Surrogate-model predictions

[ML-predicted HSE06] HfO2 in Pca21, Nb on Hf's site next to Sr on Hf's site (remark: shallow levels aren't counted): (−2/−3) level relative to the valence band maximum = 4.88 eV